# Estimates from a network trained on simulations for materials that may not exist (not calculations)

| Compound | Symmetry | Functional | LSPR quality factor −ε′/ε″ (λ = 633 nm) |
|---|---|---|---|
| Yb2Rh12P7 | P-6 | ML-r2SCAN | 0.00 |